Machine-learning estimates, not calculations

| Compound | Functional | Remark | Work of separation [J/m²] |
|---|---|---|---|
| tetragonal Ti5Se4(100)/cubic ZnGa2O4(110) | surrogate r2SCAN+rVV10 | this method failed a lab check: work of separation | 1.3 |
| P4/mmm TiAlN2(001) [rock salt (100)] on C2/m As2Te3(100) | surrogate r2SCAN+rVV10 | this method failed a lab check: work of separation | 0.8 |
| monoclinic HfTe3(001)/hexagonal Ru(0001) | surrogate r2SCAN+rVV10 | - | 1.8 |
| Pm-3n Mo3Ga(100) on I-43d Cu15Si4(100) | surrogate r2SCAN+rVV10 | - | 4.3 |
| Tl(0001) on a NiSi(210) substrate | surrogate r2SCAN+rVV10 | this method has passed no lab check, and failed one on pairs that react | 1.5 |
| hexagonal C(0001)/rhombohedral GaF3(0001) | surrogate r2SCAN+rVV10 | this method failed a lab check: work of separation | 0.3 |
| tetragonal NbP(101)/rock-salt NdTe(100) | surrogate r2SCAN+rVV10 | - | 2 |
| cubic VH2(110)/hexagonal AuSn(10-11) | surrogate r2SCAN+rVV10 | - | 1.8 |